TaCoSi4 [C2/m, No. 12] by ML-r²SCAN → free-carrier plasma frequency 3.99 eV
gallium-boron-nitrogen-hydrogen glass (23 at.% Ga, 25 at.% B, 43 at.% N and 9 at.% H, 2.419 g/cc) by ML-r2SCAN+rVV10 (remark: a learned potential made the glass) → E_form -0.69 eV per atom
Ra2FeHPt6O14 [P-1, No. 2], vacancy on the Pt sublattice by ML-HSE (remark: further charges may be stable) → acceptor ionization energy (0/−1) 0.52 eV
Y3Ge4(001)/BiRhO3(11-20) (R3c) interface by ML-r2SCAN+rVV10 (remark: this method failed a lab check) → work of separation 3.49 J m-2